Estimated by a model fitted to DFT

[surrogate HSE06] wurtzite AlN, complex formed by Al-site Si and interstitial C: binding energy (positive if they attract) (Si_Al(+1) + C_i(0) → Si_Al–C_i(+1)) = 0.48 eV
[surrogate HSE06] θ-Al2O3, complex formed by interstitial Be and interstitial Ni: binding energy (positive if they attract) (between neutral defects) = 0.59 eV
[ML-HSE06] monoclinic ZrO2 (space group P21/c, monoclinic), complex formed by Zr-site Re and Zr-site Y: binding energy (positive if they attract) (Re_Zr(+1) + Y_Zr(-1) → Re_Zr–Y_Zr(0)) = 0.32 eV
[ML-predicted HSE06] baddeleyite-type HfO2, complex formed by Hf-site Ta and interstitial Li: binding energy (positive if they attract) (between neutral defects) = 0.82 eV
[ML-HSE06] diamond cubic Si (space group Fd-3m), interstitial F next to interstitial Na: binding energy (positive if they attract) (Fermi level at the valence band's top) = -0.15 eV
[ML-HSE06] anatase (TiO2), complex formed by Ti-site La and Ti-site Sn: binding energy (positive if they attract) (Fermi level at mid-gap) = -0.05 eV
[surrogate HSE06] CuAu-I ordered InGaAs2, complex formed by In-site Al and Ga-site B, an ordered alloy: binding energy (positive if they attract) (Al_In(0) + B_Ga(0) → Al_In–B_Ga(0)) = -0.08 eV
[surrogate HSE06] β-Ga2O3 (space group C2/m, monoclinic), complex formed by O-site Te and O-site Te: binding energy (positive if they attract) (Fermi level at the host's own trapped hole's level) = -1.92 eV